Cu$_2$Sc$_2$O$_5$ (P2$_1$/m) by ML-DFT-r2SCAN -> total (electronic + ionic) dielectric constant 16.1
NaSiB$_{13}$C$_3$ (P-1) by ML-DFT-r2SCAN -> total (electronic + ionic) dielectric constant 9.8
KAg$_3$TiTe$_4$ (P-43m) by ML-r2SCAN and r2SCAN+rVV10 -> total (electronic + ionic) dielectric constant 8.2
Sr$_3$AlO$_4$F (I4/mcm) by ML-DFT-r2SCAN -> total (electronic + ionic) dielectric constant 18.4
Ag$_6$As$_2$SeS$_7$ (Imm2) by ML-DFT-r2SCAN -> total (electronic + ionic) dielectric constant 11.2
BeCdTe$_2$ (P-4m2) by ML-r2SCAN and r2SCAN+rVV10 -> total (electronic + ionic) dielectric constant 9.8
YGa$_3$O$_6$ (C2/c) by ML-DFT-r2SCAN -> total (electronic + ionic) dielectric constant 12.2
C$_5$H$_4$ (P2$_1$/m) by ML-DFT-r2SCAN -> total (electronic + ionic) dielectric constant 3.79
RuBe2H6 (R-3) by ML-DFT-r2SCAN -> total (electronic + ionic) dielectric constant 7.7
Rb$_2$YLu$_2$V$_2$InO$_{12}$ (P-1) by ML-r2SCAN0 -> total (electronic + ionic) dielectric constant 9.6
Ca$_3$HfO$_5$ (P6$_3$mc) by ML-DFT-r2SCAN -> total (electronic + ionic) dielectric constant 14.0
Bi$_3$OS$_2$I$_3$ (P31m) by ML-DFT-r2SCAN -> total (electronic + ionic) dielectric constant 31.5